Machine-learning estimates, not calculations

At the ML-estimated hybrid DFT (HSE06) level, Te on Si's site next to interstitial vanadium (V, which isn't a vacancy) in 4H-SiC [P63mc] shows a complex binding energy for (Te(Si)–vanadium(i)) (q = +2) from Te(Si) (q = +1) + vanadium(i) (q = +1) (energy cost of separating the pair) of 0.5 eV.